Compound  Symmetry  System  Functional  Remark  E(+/0) - E_VBM [eV]
Cd2MgSe3  Imm2, no. 44  native Se interstitial (Se_i)  ML-HSE06  further charges may be stable  0.37
Cu2ZnGeS4  Pmn21  P on Ge's site  ML-HSE06  further charges may be stable  1.21
CaMg(GeO3)2  R-3, no. 148  O vacancy (VO)  ML-HSE06  further charges may be stable  3.13
CuInS2  I-42d, no. 122  Sn at the In position (SnIn)  ML-r2SCAN with HSE06 band edges  further charges may be stable  1.13
AlNbO4  C2/m, no. 12  Cl at the O position (ClO)  ML-r2SCAN with HSE06 band edges  further charges may be stable  4.10
ZnAu2F8  P21/c, no. 14  F vacancy (VF)  ML-HSE06  further charges may be stable  1.33
K3Ag3As2  R-3m, no. 166  Ga at the As position (GaAs)  ML-HSE06  further charges may be stable  0.20
In6Se7  P21/m  F on Se's site  ML-HSE06  further charges may be stable  0.30